Estimates, from a fitted model

For each compound: ML-estimated bandgap [electron volts]; ML-estimated fusion temperature [K]; ML-estimated total thermal conductivity [W/(m K)]; ML-estimated volume per atom [Å^3]
K2.1Na0.9As7: 1.5 802 0.89 29.0
GeWSe4 (P63/mmc): 1.0 1205 4.08 22.5
Ba0.9K2Pb0.1P2S6: 3.3 1018 0.81 26.7
Rb2NaLaCl6: 6.6 980 0.79 31.8
Y0.2La1.8S3: 2.5 1948 1.39 24.7
CoP0.5Nb1.5O6: 2.6 1622 2.09 11.75
I0.6Br0.4F: 2.5 340 0.91 24.1
Cs1.79Ag0.21MgSnSe4: 2.0 1041 0.489 33.2
BaPrCuSe3: 1.9 1500 1.05 26.7
Sr0.1Nb2Sn0.9O6: 2.5 1478 1.93 12.99
SIAu: 1.8 602 1.06 29.4
KCd4Rh5Se12: 0.9 1305 1.62 22.2
Ba6Y2Zr4S17: 1.7 1835 1.00 25.7
Cd3PS4Br: 2.7 1093 0.87 23.6
Rb3Bi2Cl9: 3.0 848 0.375 32.0
Na2.25Li0.75LuSi2O7: 6.2 1558 1.94 12.60
Sn3Se3BrO8: 3.1 1047 2.32 17.26
CaB0.4Ga0.6H5: 4.5 741 2.34 10.09
Sr0.6Eu0.4ErCuS3: 2.0 1564 1.25 21.2
Al0.21In0.79P: 1.9 1348 11.8 24.2
NaCaAl5O9: 6.2 1886 3.48 12.35
FeBi(SO3)3: 2.6 824 1.72 13.85
CuBiBr3: 1.5 561 0.51 29.3
Co0.8Ni0.2I2: 2.5 735 1.27 31.1